tetragonal CaF2 (space group I4_1/amd, No. 141) (at 300 K) was studied in ML-r²SCAN, where its isotopically pure lattice thermal conductivity equals 7.5 W/(m K). Within ML-r2SCAN+rVV10, orthorhombic Hg2AgIn5Se9 (space group Pma2, No. 28) (at 300 K) is found to have an isotopically pure lattice thermal conductivity of 0.48 W/(m K). Within ML-r2SCAN+rVV10, triclinic CeLi6FrGe3Te11 (space group P-1, No. 2) (temperature: 300) is found to have a mean lattice thermal conductivity with one isotope of each element at 300 K by the Boltzmann equation in r2SCAN of 0.41 W/(m K). monoclinic TaMg2O4 (space group Cc, No. 9) (at 300 K) was studied in ML-r²SCAN, where its isotopically pure lattice thermal conductivity equals 5.3 W/(m K). orthorhombic ZrAg2Cs2O4 (space group C222, No. 21) was studied in ML-r2SCAN+rVV10, where its mean lattice thermal conductivity with one isotope of each element at 300 K by the Boltzmann equation in r2SCAN equals 0.91 W/(m K). Within ML-r²SCAN, rhombohedral YTl2RbCl6 (space group R3, No. 146) is found to have a mean lattice thermal conductivity with one isotope of each element at 300 K by the Boltzmann equation in r2SCAN of 0.33 W/(m K). Within ML-r2SCAN+rVV10, orthorhombic Ta3At6H2Br4 (space group Immm, No. 71) is found to have a mean lattice thermal conductivity with one isotope of each element at 300 K by the Boltzmann equation in r2SCAN of 1.63 W/(m K). Within ML-r²SCAN, trigonal Mo3ZrO8 (space group P3m1, No. 156) (temperature: 300) is found to have a mean lattice thermal conductivity with one isotope of each element at 300 K by the Boltzmann equation in r2SCAN of 13.1 W/(m K).